Estimates for ideal, clean interfaces

Calculations on Cmcm YGe3(010) on Fdd2 Y3Ge5(011) with ML-predicted r2SCAN+rVV10 yield an ideal work of separation (W_sep) of 2.14 J m⁻².
Calculations on L12 ThRh3(111) grown on monoclinic ZnWO4(110) with ML-predicted r2SCAN+rVV10 (remark: this method failed a lab check: work of separation) yield an ideal work of separation (W_sep) of 1.93 J m⁻².
Calculations on hexagonal Sm(0001) grown on cubic LaTe(100) with ML-predicted r2SCAN+rVV10 yield an ideal work of separation (W_sep) of 1.29 J m⁻².
Calculations on fcc Pd(100) grown on bcc Mo(100) with ML-predicted r2SCAN+rVV10 yield an ideal work of separation (W_sep) of 4.87 J m⁻².